Machine-learning estimates, not calculations

Calculations on Pm-3m ZrRh3(110) on P63mc MoN(10-10) with surrogate r2SCAN+rVV10 yield a work of separation of 3.8 J/m².
Calculations on Ti(0001) on top of Ba₂PdF₆(111) with surrogate r2SCAN+rVV10 (remark: this method failed a lab check: work of separation) yield a work of separation of 1 J/m².
With surrogate r2SCAN+rVV10, we obtain for CuSbS₂(001) on top of cubic CdSe(100) a work of separation of 0.5 J/m².
Calculations on Fm-3m Ni(111) on I4/mmm Pr2O2Te(101) with surrogate r2SCAN+rVV10 (remark: this method failed a lab check: work of separation) yield a work of separation of 1.3 J/m².